Q: What does ML-r2SCAN give for Zn4Sn3Al [Pmma]?
A: The absorptive part of the interband relative permittivity at 5 eV is 2.69.

Task: estimate the ML-r2SCAN result for HfPd2Pt6 [Immm].
Answer: absorptive part of the interband relative permittivity at 5 eV 6.86

Q: What does ML-r2SCAN give for SnCa2LaAu [P4/mmm]?
A: The absorptive part of the interband relative permittivity at 5 eV is 6.07.

Q: What does ML-r2SCAN give for Ti2Cu4Al3 [P-3m1]?
A: The absorptive part of the interband relative permittivity at 5 eV is 12.0.

Q: What does ML-r2SCAN give for HfPtNb4 [F-43m]?
A: The absorptive part of the interband relative permittivity at 5 eV is 12.6.

Q: What does ML-r2SCAN give for Er10Ca10C19 [Cm]?
A: The absorptive part of the interband relative permittivity at 5 eV is 4.16.

Task: estimate the ML-r2SCAN result for Cr4Co2Au3O12 [Cmce].
Answer: absorptive part of the interband relative permittivity at 5 eV 5.75

Q: What does ML-r2SCAN give for VCu14 [P4_2/mnm]?
A: The absorptive part of the interband relative permittivity at 5 eV is 5.84.

Q: What does ML-r2SCAN give for Pd6CuZn5 [Cmmm]?
A: The absorptive part of the interband relative permittivity at 5 eV is 5.74.

Task: estimate the ML-r2SCAN result for Mg4PdPt3 [Pmma].
Answer: absorptive part of the interband relative permittivity at 5 eV 4.65

Task: estimate the ML-r2SCAN result for Ba2Ga16CuNi15Sn6 [Cmmm].
Answer: absorptive part of the interband relative permittivity at 5 eV 9.0

Task: estimate the ML-r2SCAN result for Zr2TaSn [P4/mmm].
Answer: absorptive part of the interband relative permittivity at 5 eV 11.2

Q: What does ML-r2SCAN give for La4Ni2Pt5 [P2/m]?
A: The absorptive part of the interband relative permittivity at 5 eV is 8.7.

Task: estimate the ML-r²SCAN+rVV10 result for Ge5As6Ir2Rh4Se8 [Imm2].
Answer: absorptive part of the interband relative permittivity at 5 eV 11.8

Task: estimate the ML-r2SCAN result for Ti8Be2W2C11 [P3m1].
Answer: absorptive part of the interband relative permittivity at 5 eV 11.3

Q: What does ML-r2SCAN give for LiMn3Co2N5 [I4/mmm]?
A: The absorptive part of the interband relative permittivity at 5 eV is 6.49.